Estimates, from a fitted model

# ML-estimated C_11 [gigapascals]; ML-estimated formation enthalpy per atom [eV atom⁻¹]; ML-estimated heat conductivity [W/(m K)]
TlZnF₃ [Pm3̄m, no. 221], 130 -2.31 1.88
GdCrPd, 130 -0.42 10.1
Ge₀.₈Sn₀.₂, 110 0.02 7.9
Ba₂YI₂OF₃, 77 -3.43 1.35
Ni0.95Mn0.05O, 320 -1.29 18.1
Mo3Sb4.9Te2.1, 180 -0.19 4.17
Mg0.2Ta0.8PbO3, 170 -2.39 1.45
Ca₀.₉Mn₀.₁O [Fm3̄m, no. 225], 210 -3.15 6.2